compound, method, remark, conduction band lineup (Al0.7B0.3O0.91N0.39 measured from GaAs) [eV]
amorphous Al0.7B0.3O0.91N0.39 on GaAs, ML-r²SCAN with hybrid band edges, a learned potential made the glass; this method failed a lab check, 2.51